Estimates for ideal, clean interfaces

When ZrSi (010) (Cmcm)/Sr₃BiN (110) (Pm-3m) is calculated with ML-estimated r2SCAN+rVV10 (remark: this method failed a lab check: work of separation), the work of separation W_sep is 0.85 J/m2.

We ran ML-estimated r2SCAN+rVV10 on Nb₅Te₄ (110) (I4/m)/FeSe₂ (010) (Pnnm) (remark: this method failed a lab check: work of separation) and found that its work of separation W_sep is 0.62 J/m2.